Estimates for ideal, clean interfaces

crystal  method  remark  result
CuCl(110) (F-43m) on top of AlInN$_{2}$(100) (Pmc2$_{1}$) [wurtzite (11-20)]  ML-estimated r²SCAN+rVV10  -  work of separation (WoS) 1.1 J/m2
ZrAl$_{3}$(001) (I4/mmm) on top of V$_{8}$N(100) (P4$_{2}$/mnm)  ML-estimated r²SCAN+rVV10  -  work of separation (WoS) 4.3 J/m2
Ca(111) bonded to PtSi(111)  ML-estimated r²SCAN+rVV10  this method has passed no lab check, and failed one on pairs that react  interfacial cleavage energy 2.6 J/m2
Fm-3m Al(111) on R-3c Ti2O3(0001)  ML-estimated r²SCAN+rVV10  -  work of separation (WoS) 1.8 J/m2
MoSi$_{2}$(101) (I4/mmm) on top of Ti(10-10) (P6$_{3}$/mmc)  ML-estimated r²SCAN+rVV10  -  work of separation (WoS) 4.5 J/m2
CaMnO$_{3}$(010) (Pnma) on top of BiVO$_{4}$(010) (C2/c)  ML-estimated r²SCAN+rVV10  -  work of separation (WoS) 1.8 J/m2
Tc(0001) (P6$_{3}$/mmc) on top of Ti$_{2}$InN(0001) (P6$_{3}$/mmc)  ML-estimated r²SCAN+rVV10  -  work of separation (WoS) 5.3 J/m2
Pmc21 AlGaN2(010) [wurtzite (10-10)] on Pnnm InS(101)  ML-estimated r²SCAN+rVV10  -  work of separation (WoS) 1.5 J/m2
Pm-3m MgAu(100) on Cmcm CaPtO3(010)  ML-estimated r²SCAN+rVV10  this method failed a lab check: work of separation  work of separation (WoS) 4.8 J/m2
NbN(100) (Fm-3m) on top of Mg$_{2}$SiO$_{4}$(100) (Pnma)  ML-estimated r²SCAN+rVV10  this method failed a lab check: work of separation  work of separation (WoS) 1.3 J/m2
Nb$_{3}$Pt(110) (Pm-3n) on top of Nb$_{3}$Sn(100) (Pm-3n)  ML-estimated r²SCAN+rVV10  -  work of separation (WoS) 4.6 J/m2
Os(10-10) (P6$_{3}$/mmc) on top of CdTe(110) (F-43m)  ML-estimated r²SCAN+rVV10  this method failed a lab check: work of separation  work of separation (WoS) 1.8 J/m2
Pbam Y4C5(010) on Pm-3m PrCd(100)  ML-estimated r²SCAN+rVV10  -  work of separation (WoS) 2.4 J/m2
F-43m ZnS(110) on Fm-3m SnTe(100)  ML-estimated r²SCAN+rVV10  -  work of separation (WoS) 0.3 J/m2
Ni$_{3}$Ge(110) (Pm-3m) on top of Rh(111) (Fm-3m)  ML-estimated r²SCAN+rVV10  -  work of separation (WoS) 4.4 J/m2
Cu$_{3}$TaSe$_{4}$(110) (P-43m) on top of Ba$_{3}$As$_{2}$O$_{8}$(01-12) (R-3m)  ML-estimated r²SCAN+rVV10  -  work of separation (WoS) 0.9 J/m2
P42/mnm RuIn3(001) on Fd-3m C(100)  ML-estimated r²SCAN+rVV10  -  work of separation (WoS) 1.8 J/m2
R-3m KLaO2(0001) on P-31m InSiTe3(0001)  ML-estimated r²SCAN+rVV10  -  work of separation (WoS) 0.5 J/m2
Pnma IrSi(010) on P4/mmm NbRu(111)  ML-estimated r²SCAN+rVV10  -  work of separation (WoS) 4.6 J/m2
Pm-3m TiRe(110) on P-4m2 InGaSb2(001) [zincblende (100)]  ML-estimated r²SCAN+rVV10  this method failed a lab check: work of separation  work of separation (WoS) 2.8 J/m2
W(110) bonded to MgWO$_{4}$(−111)  ML-estimated r²SCAN+rVV10  this method failed a lab check: a work of adhesion's change between two substrates  interfacial cleavage energy 1.9 J/m2
BeS(111)B (F-43m) on top of ZnGa$_{2}$O$_{4}$(111) (Fd-3m)  ML-estimated r²SCAN+rVV10  -  work of separation (WoS) 3.2 J/m2
Pb(111) bonded to TaN-terminated Ta$_{2}$N(11−21)  ML-estimated r²SCAN+rVV10  this method has passed no lab check, and failed one on pairs that react  interfacial cleavage energy 2 J/m2
Cu$_{3}$Al(021) (Pmmn) on top of Ru$_{4}$Si$_{3}$(001) (Pnma)  ML-estimated r²SCAN+rVV10  -  work of separation (WoS) 4 J/m2
Pt$_{2}$Si(112) (I4/mmm) on top of PtF$_{4}$(110) (Fdd2)  ML-estimated r²SCAN+rVV10  this method failed a lab check: work of separation  work of separation (WoS) 1.3 J/m2
Ta(110) bonded to anatase-structured TiO$_{2}$(001)  ML-estimated r²SCAN+rVV10  this method failed a lab check: a work of adhesion's change between two substrates  interfacial cleavage energy 2.7 J/m2
HfS$_{3}$(001) (P2$_{1}$/m) on top of KAgO(101) (I4/mmm)  ML-estimated r²SCAN+rVV10  -  work of separation (WoS) 0.3 J/m2
CaTi$_{2}$O$_{4}$(021) (Cmcm) on top of Nb$_{5}$Te$_{4}$(110) (I4/m)  ML-estimated r²SCAN+rVV10  -  work of separation (WoS) 1.7 J/m2
Pd(001) bonded to diamond-structured C(001)  ML-estimated r²SCAN+rVV10  this method failed its lab check  interfacial cleavage energy 3.3 J/m2
In(101) bonded to SnO2-terminated BaSnO$_{3}$(001)  ML-estimated r²SCAN+rVV10  this method failed a lab check: a work of adhesion's change between two substrates  interfacial cleavage energy 1.2 J/m2
PtCoO$_{2}$(0001) (R-3m) on top of MnF$_{2}$(101) (P4$_{2}$/mnm)  ML-estimated r²SCAN+rVV10  this method failed a lab check: work of separation  work of separation (WoS) 2.1 J/m2
P63/mmc Ho(0001) on P42/mnm IrO2(101)  ML-estimated r²SCAN+rVV10  -  work of separation (WoS) 5.9 J/m2